Q: What does ML-DFT-r2SCAN give for Sr3GaRhO6 (space group R3m)?
A: The static εr is 12.9.

Q: What does ML-r2SCAN+rVV10 give for AgBiSnS4 (space group Imma)?
A: The effective mass (holes) is 0.84 m_0.

Q: What does ML-r2SCAN on a learned potential's paths give for Au migration by the vacancy mechanism in Zr3Au12Zn (space group P4/mmm) (path: the easiest)?
A: The barrier height for migration is 0.48 eV.

Q: What does ML-PBE0 give for BaCa(TeO3)2 (space group Pnma)?
A: The estimated band gap is 5.25 eV.

Q: What does ML-r2SCAN+U and HSE06 give for Ba2AlWO6 (space group I4/mmm)?
A: The static εr is 22.6.

Task: estimate the ML-DFT-r2SCAN result for a (11-1)-oriented MnGe13Si17P surface (space group Pm).
Answer: surface formation energy 1.21 J/m2

Task: estimate the ML-DFT-r2SCAN result for the Ti host with K solute at T = 650 K.
Answer: grain boundary segregation free energy -0.51 eV

Q: What does ML-HSE06 with spin–orbit coupling give for the AlxGa1−xSb (x = 0.625)–InAs1−xSbx (x = 0.25) heterointerface on a (001) GaSb substrate (remark: this method failed a lab check)?
A: The band offset VBM(Al0.625Ga0.375Sb) − VBM(InAs0.75Sb0.25) is 0.07 eV.